According to ML-r2SCAN+rVV10 with HSE06 band edges, interstitial hydrogen (H$_\text{i}$) in Ag$_2$In$_2$TeSe$_3$ [C2] (remark: further charges may be stable) has a charge-state transition level (+/0) under the CBM of 0.00 eV.
According to ML-r2SCAN+rVV10 shifted to the HSE06 gap, BaGeAs$_2$ [I$\bar{4}$2d] has a Δn (long-wavelength limit) of 0.33.